{"compound": "ZnMnO(VO4)", "space_group": "C2/c", "method": "ML-r2SCAN+U", "vibrational free energy (298 K) [meV/atom]": 43}
{"compound": "Ca2ScHfO6", "space_group": "P21/c", "method": "ML-r2SCAN+U", "vibrational free energy (298 K) [meV/atom]": 24}
{"compound": "tetragonal Mn2Si3", "space_group": "P-4c2", "method": "ML-DFT-r2SCAN", "vibrational free energy (298 K) [meV/atom]": 28}
{"compound": "trigonal BaAl2O4", "space_group": "P-31m", "method": "ML-DFT-r2SCAN", "vibrational free energy (298 K) [meV/atom]": 46}
{"compound": "tetragonal Eu2MnGe2O7", "space_group": "P-421m", "method": "ML-r2SCAN+U", "vibrational free energy (298 K) [meV/atom]": 21}
{"compound": "orthorhombic FeOF", "space_group": "Pmmn", "method": "ML-r2SCAN+U+rVV10", "vibrational free energy (298 K) [meV/atom]": 36}
{"compound": "rhombohedral Sr3CaPtO6", "space_group": "R-3c", "method": "ML-DFT-r2SCAN", "vibrational free energy (298 K) [meV/atom]": 23}
{"compound": "triclinic CdGa2S2Se2", "space_group": "P1", "method": "ML-r2SCAN+rVV10", "vibrational free energy (298 K) [meV/atom]": -21}
{"compound": "triclinic Ba2Fe(BO3)2", "space_group": "P-1", "method": "ML-r2SCAN+U", "vibrational free energy (298 K) [meV/atom]": 50}
{"compound": "monoclinic Li6Mg(SO4)4", "space_group": "P21/c", "method": "ML-DFT-r2SCAN", "vibrational free energy (298 K) [meV/atom]": 72}
{"compound": "LaZnP", "space_group": "I41md", "method": "ML-DFT-r2SCAN", "vibrational free energy (298 K) [meV/atom]": -25}
{"compound": "monoclinic LaCr2In3Se9", "space_group": "P21", "method": "ML-DFT-r2SCAN", "vibrational free energy (298 K) [meV/atom]": -38}
{"compound": "cubic Be8RuS8", "space_group": "Fm-3m", "method": "ML-DFT-r2SCAN", "vibrational free energy (298 K) [meV/atom]": 49}
{"compound": "Sr2CaTeO6", "space_group": "Fm-3m", "method": "ML-DFT-r2SCAN", "vibrational free energy (298 K) [meV/atom]": 23}
{"compound": "cubic PbF2", "space_group": "Fm-3m", "method": "ML-DFT-r2SCAN", "vibrational free energy (298 K) [meV/atom]": -35}